Machine-learning estimates, not calculations

We ran estimated r²SCAN+rVV10 on Ag(111) on top of Ta<sub>2</sub>Si(112) and found that its interface separation energy is 2.65 J m-2.

When Pb(001) on LaAlO3(10−14) (rhombohedral perovskite structure) is calculated with estimated r²SCAN+rVV10 (remark: this method failed a lab check: a work of adhesion's change between two substrates), the work of interfacial separation per unit area is 0.49 J m-2.

When Pd(001) in contact with layered boron nitride-type BN(0001) is calculated with estimated r²SCAN+rVV10 (remark: this method failed its lab check), the work of interfacial separation per unit area is 0.6 J m-2.

We ran estimated r²SCAN+rVV10 on Mo<sub>3</sub>B<sub>2</sub>(100) on top of SrF<sub>2</sub>(110) (remark: this method failed a lab check: work of separation) and found that its interface separation energy is 1.43 J m-2.

We ran estimated r²SCAN+rVV10 on Sn(110) on top of Ti<sub>3</sub>Al(10-10) and found that its interface separation energy is 2.92 J m-2.

When Co<sub>2</sub>AlSi<sub>2</sub>(11-20) on top of NbB(010) is calculated with estimated r²SCAN+rVV10, the interface separation energy is 4.01 J m-2.

We ran estimated r²SCAN+rVV10 on LiPd(10-10) on top of Al<sub>2</sub>Ge<sub>2</sub>O<sub>7</sub>(110) (remark: this method failed a lab check: work of separation) and found that its interface separation energy is 2.01 J m-2.

When Cr(111) on top of Ti<sub>5</sub>Te<sub>4</sub>(110) is calculated with estimated r²SCAN+rVV10, the interface separation energy is 1.85 J m-2.

When Fm-3m Rb2S(110) on P42/mnm NiF2(100) is calculated with estimated r²SCAN+rVV10, the interface separation energy is 0.72 J m-2.

When LiPd(10-11) on top of Y<sub>2</sub>C(0001) is calculated with estimated r²SCAN+rVV10, the interface separation energy is 2.22 J m-2.

When PrCd(111) on top of Na<sub>2</sub>HgO<sub>2</sub>(110) is calculated with estimated r²SCAN+rVV10 (remark: this method failed a lab check: work of separation), the interface separation energy is 1.8 J m-2.

When Al(111) on Sn-ended SrSnO3(010) (orthorhombic perovskite structure) is calculated with estimated r²SCAN+rVV10 (remark: this method failed a lab check: a work of adhesion's change between two substrates), the work of interfacial separation per unit area is 2.05 J m-2.

When MnPt(001) on top of Si(111) is calculated with estimated r²SCAN+rVV10 (remark: this method failed a lab check: work of separation), the interface separation energy is 3.35 J m-2.

When fcc Co(110) on top of Os(10-11) is calculated with estimated r²SCAN+rVV10, the interface separation energy is 5.32 J m-2.

When P63/mmc Ti(10-11) on P4/mmm NbIr(100) is calculated with estimated r²SCAN+rVV10, the interface separation energy is 5.87 J m-2.

We ran estimated r²SCAN+rVV10 on LiRhO<sub>2</sub>(0001) on top of ilmenite-type CaSnO<sub>3</sub>(01-12) and found that its interface separation energy is 1.24 J m-2.